Estimates, from a fitted model

Each compound, then its ML-estimated Knoop hardness [gigapascals]
Hf$_{0.16}$Zr$_{0.84}$B$_2$ = 20.1
Ta$_5$B$_2$P (No. 140) = 20.9
Ce$_5$Si$_4$ = 4.32
Ga$_3$Mn$_7$ = 5.2
Ni0.7Ru0.3 = 1.82
Nd3AlC = 3.93
Ta$_{0.24}$W$_{0.76}$C = 22.6
Fe$_{1.92}$PRh$_{0.08}$ = 8.6